ML-r2SCAN meta-GGA gives YPd₁₄In (P4/mmm) a reflectivity at 550 nm of 60.5 %.
ML-r2SCAN meta-GGA gives ZrV3Co2Ir (Pm-3m) a reflectivity at 550 nm of 57.6 %.
ML-r2SCAN meta-GGA gives Ca₂NiCoZn₆ (Fm-3m) a reflectivity at 550 nm of 47.1 %.
ML-r2SCAN meta-GGA gives Sr₂PdSi₃ (Pmm2) a reflectivity at 550 nm of 37.7 %.
ML-r2SCAN meta-GGA predicts that Ho2TiMnOs3Pt (R-3m) has a reflectivity at 550 nm of 56.1 %.
ML-r2SCAN meta-GGA predicts that BaRh2Li (R-3m) has a reflectivity at 550 nm of 49.2 %.
ML-r2SCAN meta-GGA gives SrZn₁₂ (I4/mmm) a reflectivity at 550 nm of 76.5 %.
ML-r2SCAN meta-GGA gives NpNb21As8 (P-3m1) a reflectivity at 550 nm of 56.1 %.
ML-r2SCAN meta-GGA gives Sr₂YMg₇Pt₄ (P4₂/mnm) a reflectivity at 550 nm of 64.7 %.
ML-r2SCAN meta-GGA gives Sc₂GaMgC (P4/mmm) a reflectivity at 550 nm of 41.3 %.
ML-r2SCAN meta-GGA gives SrCuSn₄ (Cc) a reflectivity at 550 nm of 67.2 %.
ML-r2SCAN meta-GGA predicts that InIr6Ga5 (Cmmm) has a reflectivity at 550 nm of 45.3 %.